Surrogate-model predictions

1. YOF (space group R-3m), Au migration by the interstitial mechanism, rhombohedral, charge +3: ML-predicted HSE06 migration barrier 2.08 eV
2. low quartz (silica), Li–Li complex (Li_i–Li_i): ML-estimated HSE06 pairing energy (energy released on pairing) for neutral defects 3.75 eV